{"compound": "ZnSnAsP", "space_group": "I212121", "system": "S_P, in the growth that favours it most", "method": "ML-r²SCAN with HSE06 band edges", "remark": "further charges may be stable", "defect formation energy E^f for a mid-gap Fermi level [eV]": 0.83}
{"compound": "ordered Mg0.5Hg0.5Se", "space_group": "I-42d", "system": "V_Mg, in the growth that favours it most", "method": "ML-r²SCAN+rVV10 with HSE06 band edges", "remark": "further charges may be stable", "defect formation energy E^f for a mid-gap Fermi level [eV]": 1.54}
{"compound": "niobium dioxide chloride", "space_group": "Pnma", "system": "Ru_Nb", "method": "an ML model of the study of a defect (r²SCAN, against HSE06's band edges)", "remark": "further charges may be stable", "formation energy of the defect with the Fermi level at mid-gap, under growth conditions that favour it [eV]": 1.50}
{"compound": "BiIn2GaS6", "space_group": "P21/m", "system": "Cl_S, in the growth that favours it most", "method": "ML-r²SCAN+rVV10 with HSE06 band edges", "remark": "further charges may be stable", "defect formation energy E^f for a mid-gap Fermi level [eV]": -0.02}
{"compound": "Cd4(BH4)Br7", "space_group": "P3m1", "system": "In_Cd", "method": "an ML model of the study of a defect (r²SCAN+rVV10, against HSE06's band edges, with one trapped carrier's self-interaction removed)", "remark": "further charges may be stable", "formation energy of the defect with the Fermi level at mid-gap, under growth conditions that favour it [eV]": 0.55}
{"compound": "KAgBi2O4", "space_group": "C2/m", "system": "S_O, in the growth that favours it most", "method": "ML-r²SCAN with HSE06 band edges", "remark": "further charges may be stable", "defect formation energy E^f for a mid-gap Fermi level [eV]": 2.55}
{"compound": "aluminum phosphate", "space_group": "P-1", "system": "V_Al, in the growth that favours it most", "method": "ML-r²SCAN with HSE06 band edges", "remark": "further charges may be stable", "defect formation energy E^f for a mid-gap Fermi level [eV]": 1.63}
{"compound": "magnesium cobaltite", "space_group": "Pnma", "system": "Mg_Co, in the growth that favours it most", "method": "ML-r²SCAN with HSE06 band edges", "remark": "further charges may be stable", "defect formation energy E^f for a mid-gap Fermi level [eV]": 0.58}
{"compound": "lead carbonate", "space_group": "Pnma", "system": "H_i, in the growth that favours it most", "method": "ML-r²SCAN with HSE06 band edges", "remark": "further charges may be stable", "defect formation energy E^f for a mid-gap Fermi level [eV]": 0.86}
{"compound": "calcium selenogallate", "space_group": "Fddd", "system": "La_Ca, in the growth that favours it most", "method": "ML-r²SCAN with HSE06 band edges", "remark": "further charges may be stable", "defect formation energy E^f for a mid-gap Fermi level [eV]": 0.03}
{"compound": "LaSc(PO4)2", "space_group": "P-3m1", "system": "Sc_i, in the growth that favours it most", "method": "ML-r²SCAN with HSE06 band edges", "remark": "further charges may be stable", "defect formation energy E^f for a mid-gap Fermi level [eV]": 2.04}
{"compound": "calcium metaphosphate", "space_group": "Cc", "system": "La_Ca, in the growth that favours it most", "method": "ML-r²SCAN with HSE06 band edges", "remark": "further charges may be stable", "defect formation energy E^f for a mid-gap Fermi level [eV]": 0.50}
{"compound": "Ba4Zr3TiO12", "space_group": "I4mm", "system": "V_Ti", "method": "an ML model of the study of a defect (r²SCAN, against HSE06's band edges)", "remark": "further charges may be stable", "formation energy of the defect with the Fermi level at mid-gap, under growth conditions that favour it [eV]": 2.72}
{"compound": "ordered Ga0.5Al0.5As", "space_group": "R3m", "system": "C_As, in the growth that favours it most", "method": "ML-r²SCAN with HSE06 band edges", "remark": "further charges may be stable", "defect formation energy E^f for a mid-gap Fermi level [eV]": 1.07}
{"compound": "ordered Ga0.75Al0.25As", "space_group": "P-43m", "system": "Ga_i, in the growth that favours it most", "method": "ML-r²SCAN with HSE06 band edges", "remark": "further charges may be stable", "defect formation energy E^f for a mid-gap Fermi level [eV]": 2.87}
{"compound": "germanium monosulfide", "space_group": "Pnma", "system": "Bi_S", "method": "an ML model of the study of a defect (r²SCAN+rVV10, against HSE06's band edges)", "remark": "further charges may be stable", "formation energy of the defect with the Fermi level at mid-gap, under growth conditions that favour it [eV]": 1.36}